# Machine-learning estimates for materials that may not exist (not simulated directly)

Within ML-hybrid DFT (HSE06), Cd3CoIn8S16 in P63mc, hexagonal is found to have a predicted band gap of 1.9 eV. Within ML-DFT (r2SCAN), Ti5Pd5Fe2 in C2/m is found to have a predicted band gap of 0.0 eV. Within an ML model of a dielectric-dependent hybrid+SOC, the LaInO3/La0.5Bi0.5ScO3 heterojunction, pseudomorphic on SmScO3(001) (remark: this method failed a lab check) is found to have a barrier height for holes going from the first layer to the second layer of -0.5 eV. The (10-12) face of Au2C2W3 in P63/mmc, hexagonal was studied in ML-DFT (r2SCAN), where its E_vac − EF equals 4.8 eV.